Estimates for ideal, clean interfaces

rhombohedral RbDyO₂ (0001)/cubic Rb₂PtCl₆ (111) stack; surrogate r²SCAN+rVV10; work of separation: 0.47 J/m^2